film of NaCl(100) on Li₂AgSb(110) by ML-r²SCAN+rVV10 with HSE06 band edges => valence offset (film less substrate) -5.48 eV
Fm-3m Rb2S(111) on Ia-3 In2O3(100) by ML-r²SCAN+rVV10 with HSE06 band edges => valence offset (film less substrate) 1.54 eV
film of SnTe(111) on Rb₂PtS₂(011) by ML-r²SCAN+rVV10 with HSE06 band edges => valence offset (film less substrate) 1.12 eV
film of BaWO₄(101) on SiO₂(100) [P4₁2₁2], fit 2 by ML-r²SCAN+rVV10 with HSE06 band edges => valence offset (film less substrate) 0.43 eV